Estimated by a model fitted to DFT

## alpha-germanium, substitutional B paired with substitutional Cl
surrogate DFT-HSE06 results
binding energy (positive if bound) for (B_Ge-Cl_Ge)× formed from B_Ge′ + Cl_Ge•: 0.41 eV

## monoclinic hafnium(IV) oxide (space group P2₁/c, no. 14), Ca dopant on a Hf site paired with a Be interstitial
ML-DFT-HSE06 results
binding energy (positive if bound) for neutral pair from neutral constituents: 7.71 eV